Surrogate-model predictions

Crystal	Space group	System	Functional	Result
InGaZnO4	P2/m, monoclinic	Li_In-Be_Ga, an ordered alloy	estimated hybrid DFT (HSE06)	binding energy Eb for Be_Ga^{×} + Li_In′ -> (Be_Ga-Li_In)′ (> 0 is attractive) 0.49 eV
α-quartz GeO2	P3_121, trigonal	Mg_Ge-Hf_Ge	surrogate hybrid DFT (HSE06)	binding energy Eb for Hf_Ge^{×} + Mg_Ge^{×} -> (Hf_Ge-Mg_Ge)^{×} (> 0 is attractive) 0.96 eV
4H-SiC	P63mc	Cl on C's site next to interstitial Cu	ML-hybrid DFT (HSE06)	binding energy Eb for neutral defects (> 0 is attractive) 1.69 eV
zinc-blende GaP	F-43m, cubic	Mg_Ga-Ca_Ga	ML-predicted hybrid DFT (HSE06)	binding energy Eb for Ca_Ga′ + Mg_Ga′ + h⁺ -> (Ca_Ga-Mg_Ga)′ (> 0 is attractive) 0.01 eV